Estimates for ideal, clean interfaces

surrogate r²SCAN+rVV10 run on ThN(100)/ZnPtF₆(011̄2) (remark: this method failed a lab check: work of separation) finished: separation work = 5.52 J/m²
surrogate r²SCAN+rVV10 run on K₂Se(110)/La₂Zr₂O₇(110) finished: separation work = 0.6 J/m²
surrogate r²SCAN+rVV10 run on CuZn(110) coating on WO₃(010) (remark: this method failed a lab check: a work of adhesion's change between two substrates) finished: ideal work of separation (W_sep) = 0.84 J/m²
surrogate r²SCAN+rVV10 run on Al(111) coating on MoO₃(100) (remark: this method failed a lab check: a work of adhesion's change between two substrates) finished: ideal work of separation (W_sep) = 2.31 J/m²
surrogate r²SCAN+rVV10 run on MgAl₂Se₄(0001)/cubic ZnS(111)B finished: separation work = 0.25 J/m²
surrogate r²SCAN+rVV10 run on Zr₃Si(110)/NdScO₃(100) (remark: this method failed a lab check: work of separation) finished: separation work = 2.29 J/m²
surrogate r²SCAN+rVV10 run on CuAl(001)/Cs(100) finished: separation work = 1.1 J/m²
surrogate r²SCAN+rVV10 run on AlInP₂(112) [zincblende (110)]/YSF(101̄0) finished: separation work = 0.82 J/m²
surrogate r²SCAN+rVV10 run on LiGa(111)/V₃B₄(110) finished: separation work = 2.27 J/m²
surrogate r²SCAN+rVV10 run on YNi₂(111)/GaF₃(0001) (remark: this method failed a lab check: work of separation) finished: separation work = 4.08 J/m²
surrogate r²SCAN+rVV10 run on Im-3m W(100) on R3m NiS(11-20) finished: separation work = 3.93 J/m²
surrogate r²SCAN+rVV10 run on PrCd(100)/cubic PbTiO₃(110) (remark: this method failed a lab check: work of separation) finished: separation work = 2.85 J/m²
surrogate r²SCAN+rVV10 run on Pm-3m NiAl(110) on P6/mmm YCu5(10-10) finished: separation work = 2.82 J/m²
surrogate r²SCAN+rVV10 run on TbHg(111)/Ru(0001) finished: separation work = 3.47 J/m²
surrogate r²SCAN+rVV10 run on P4/mmm NbRu(101) on F-43m InAs(100) (remark: this method failed a lab check: work of separation) finished: separation work = 2.66 J/m²
surrogate r²SCAN+rVV10 run on YIr₂(100)/YPt₂(100) finished: separation work = 4.96 J/m²